Estimates, from a fitted model

Columns: ML-estimated refractive index; ML-estimated enthalpy of formation [eV/atom]
FeOSSr: 2.3 -1.9
COBr2: 1.7 -0.37
LiLaO2: 2.0 -3.1
Ta2TeO7: 2.2 -2.5
V3KTe2O12: 2.2 -2.0
Al2(SeO4)3 (aluminium selenate): 1.7 -1.5
Mo3Bi4K6O18: 2.0 -1.9
SnCr2Pr2O8: 2.1 -2.9
rhombohedral Yb4Ba3Se9 [#146]: 2.5 -2.1
Zn3ZrBrN3: 2.4 -0.9
RePH4O4: 1.7 -1.3
YbNaRb2F6: 1.4 -3.6
Na2BCs4ClO4: 1.7 -2.0
SrCaSO: 2.0 -2.8
cubic EuRbF4 [#225]: 1.4 -3.8
ErYO3: 1.9 -3.9
K2Co2S3O12: 1.6 -1.8
NH4NiF3: 1.5 -1.4
Re3Sr6Na3Si2O22: 1.9 -2.7
rhombohedral InTlS3 [#167]: 2.8 -0.49
Ho2S5F8: 1.6 -2.5
HgPH4Cl3: 1.8 -0.49
Sb2I12S2F21: 1.8 -1.4
YMn3B3O9: 1.8 -2.7
ZnC2O2: 1.8 -0.9
SrMnGeSe4: 2.5 -1.0
cubic Ca0.31Sr0.38Ba0.279Cs0.031F2 [#225]: 1.4 -4.2
Cs2BH4BrO4: 1.6 -1.7
KGa(SO4)2 (potassium gallium sulfate): 1.6 -1.9
PbBr4: 2.3 -0.56
Ca2K2S5O18: 1.5 -2.1
CsAg(CN)2: 1.5 0.04